Estimates for ideal, clean interfaces

I41/amd YSi2(001) on P63/mmc VP(10-10) by surrogate r²SCAN+rVV10 -> work of separation 2 J/m²
hexagonal Ta$_2$GaC(0001) deposited on cubic Nb$_3$Te(110) by surrogate r²SCAN+rVV10 -> work of separation 4.65 J/m²
orthorhombic Ir$_3$Si$_4$(100) deposited on rhombohedral CaSnO$_3$(01$\bar{1}$2) by surrogate r²SCAN+rVV10 (remark: this method failed a lab check: work of separation) -> work of separation 2.36 J/m²
orthorhombic PtGe$_2$(010) deposited on tetragonal CuAu(001) by surrogate r²SCAN+rVV10 -> work of separation 2.74 J/m²
tetragonal TiAl$_3$(112) deposited on tetragonal CoPt(100) by surrogate r²SCAN+rVV10 -> work of separation 4.07 J/m²
tetragonal SnO(001) deposited on tetragonal Cu$_2$ZnGeSe$_4$(001) by surrogate r²SCAN+rVV10 -> work of separation 0.62 J/m²
orthorhombic YAlO$_3$(001) deposited on orthorhombic GdGaO$_3$(001) by surrogate r²SCAN+rVV10 -> work of separation 3.9 J/m²
tetragonal AgAlS$_2$(101) deposited on tetragonal PbClF(001) by surrogate r²SCAN+rVV10 -> work of separation 0.37 J/m²
cubic TiW(100) [bcc (100)] deposited on trigonal Ni$_2$In$_3$(0001) by surrogate r²SCAN+rVV10 -> work of separation 2.97 J/m²
hexagonal AgAlO$_2$(10$\bar{1}$0) deposited on cubic BaSnO$_3$(110) by surrogate r²SCAN+rVV10 -> work of separation 1.04 J/m²
Pmc21 ScAlN2(010) [wurtzite (10-10)] on R-3m RbLaS2(10-11) by surrogate r²SCAN+rVV10 -> work of separation 1.13 J/m²
orthorhombic ZrGe$_2$(010) deposited on tetragonal BaMoO$_4$(112) by surrogate r²SCAN+rVV10 (remark: this method failed a lab check: work of separation) -> work of separation 1.41 J/m²
RuAl(110) on top of TiO2-terminated cubic perovskite-type SrTiO$_3$(001) by surrogate r²SCAN+rVV10 (remark: this method failed a lab check: a work of adhesion's change between two substrates) -> work of separation 1.69 J/m²
hexagonal YGa$_2$(0001) deposited on orthorhombic Sr$_2$Si(100) by surrogate r²SCAN+rVV10 (remark: this method failed a lab check: work of separation) -> work of separation 1.31 J/m²
cubic Pd(111) deposited on hexagonal Os(10$\bar{1}$1) by surrogate r²SCAN+rVV10 -> work of separation 5.32 J/m²
cubic VTc(111) deposited on monoclinic CuAl(001) by surrogate r²SCAN+rVV10 -> work of separation 4.54 J/m²
monoclinic PbTi$_3$O$_7$(001) deposited on hexagonal Si$_3$N$_4$(0001) by surrogate r²SCAN+rVV10 -> work of separation 2.45 J/m²
orthorhombic Ca$_2$Si(001) deposited on rhombohedral KNdTe$_2$(0001) by surrogate r²SCAN+rVV10 -> work of separation 0.63 J/m²
hexagonal Re(10$\bar{1}$1) deposited on hexagonal CdS(10$\bar{1}$0) by surrogate r²SCAN+rVV10 (remark: this method failed a lab check: work of separation) -> work of separation 2.22 J/m²
tetragonal IrO$_2$(101) deposited on orthorhombic Nb$_3$B$_4$(001) by surrogate r²SCAN+rVV10 -> work of separation 5.09 J/m²
Cd(0001) on top of bismite-type Bi$_2$O$_3$($\bar{1}$01) by surrogate r²SCAN+rVV10 (remark: this method failed a lab check: a work of adhesion's change between two substrates) -> work of separation 0.57 J/m²
rhombohedral Pt$_2$Te$_3$(0001) deposited on rhombohedral PtTe(0001) by surrogate r²SCAN+rVV10 -> work of separation 0.59 J/m²
tetragonal WSi$_2$(001) deposited on cubic CdTe(111)B by surrogate r²SCAN+rVV10 (remark: this method failed a lab check: work of separation) -> work of separation 0.78 J/m²
monoclinic Ta$_6$S(001) deposited on hexagonal BaAg$_5$(11$\bar{2}$1) by surrogate r²SCAN+rVV10 -> work of separation 2.62 J/m²
monoclinic Pd$_5$B$_2$(100) deposited on orthorhombic TiSi(110) by surrogate r²SCAN+rVV10 -> work of separation 3.03 J/m²
Fm-3m Au(111) on I4/m Ga2Te5(121) by surrogate r²SCAN+rVV10 (remark: this method failed a lab check: work of separation) -> work of separation 0.98 J/m²
hexagonal LaCu$_2$(10$\bar{1}$1) deposited on cubic K$_2$Te(110) by surrogate r²SCAN+rVV10 (remark: this method failed a lab check: work of separation) -> work of separation 0.67 J/m²
Bi(0001) on top of fluorite-type CeO$_2$(111) by surrogate r²SCAN+rVV10 (remark: this method failed a lab check: a work of adhesion's change between two substrates) -> work of separation 0.38 J/m²
P-3m1 CaMg2As2(0001) on R-3m CdCN2(01-12) by surrogate r²SCAN+rVV10 -> work of separation 0.74 J/m²
cubic Cu$_3$Au(110) deposited on cubic Yb(100) by surrogate r²SCAN+rVV10 -> work of separation 2.63 J/m²
rhombohedral KLuS$_2$(0001) deposited on monoclinic La$_2$SiO$_5$(100) by surrogate r²SCAN+rVV10 -> work of separation 0.49 J/m²
cubic RhSi(100) deposited on orthorhombic ZrGe$_2$(010) by surrogate r²SCAN+rVV10 -> work of separation 2.61 J/m²